Surrogate-model predictions

Compound; Theory; Interfacial work of separation [J m-2]
orthorhombic ZrPtGe (100) on an orthorhombic PdGe (101) substrate; ML-predicted r2SCAN+rVV10; 3.4
cubic BN (110) on a tetragonal CuGaTe₂ (110) substrate; ML-predicted r2SCAN+rVV10; 0.3